ML-r2SCAN gives InAu$_{11}$Ca (No. 12) a plasma frequency of 5.19 eV.
ML-r2SCAN predicts that Ti5AuSb3 (P63/mcm) has a plasma frequency of 2.28 eV.
ML-r2SCAN predicts that Sn$_5$Cu$_{12}$Zn$_8$Al$_{15}$ (No. 166) has a plasma frequency of 4.93 eV.
ML-r2SCAN predicts that CoMnTiHf (No. 216) has a plasma frequency of 3.23 eV.
ML-r2SCAN+rVV10 predicts that TaZrO$_4$ (No. 12) has a plasma frequency of 2.12 eV.
ML-r2SCAN gives Pd$_4$La$_2$P$_3$ (No. 119) a plasma frequency of 2.66 eV.
ML-r2SCAN gives AuSn$_5$SrO$_7$F$_8$ (No. 160) a plasma frequency of 1.31 eV.
ML-r2SCAN predicts that Sc$_2$HoMgSe$_4$ (No. 10) has a plasma frequency of 4.15 eV.
ML-r2SCAN gives RhCrGaTi (No. 216) a plasma frequency of 2.60 eV.
ML-r2SCAN predicts that Pd$_3$Mn (No. 221) has a plasma frequency of 5.37 eV.
ML-r2SCAN predicts that NiTeO$_2$ (No. 13) has a plasma frequency of 4.24 eV.
ML-r2SCAN predicts that In$_3$Pt$_4$Sr$_2$Ge (No. 115) has a plasma frequency of 4.24 eV.